Properties predicted by machine learning for real and hypothetical materials.

With ML-r2SCAN meta-GGA, we obtain for the Ni host with Re solute at T = 400 K a ΔG_seg (bulk → GB) of -0.2 eV.